Values estimated by a neural network for known or invented materials:

Q: What does an ML model of a dielectric-dependent hybrid + spin-orbit coupling give for NaTa0.25Sb0.75O3/KTa0.5Sb0.5O3 on LaAl0.75Ga0.25O3(001) (remark: this method failed a lab check)?
A: The CBO (second layer − the first layer) is 1.00 eV.

Q: What does ML-DD-RSH-CAM give for a N_{C} center in silicon carbide (SiC) (P3m1) (remark: further charges may be stable)?
A: The (+/0) thermodynamic transition level above the valence band edge is 2.99 eV.

Q: What does ML-BEEF-vdW, on RPBE's structures give for the Ag5AuSe3 (111) surface (P-1)?
A: The ΔE_ads of O* (DFT, BEEF-vdW) is 2.23 eV.

Task: estimate the ML-r²SCAN result for a V_{Zr}[0] center in Zr3Te (P4_2/n) (Zr-rich limit).
Answer: defect formation energy 1.60 eV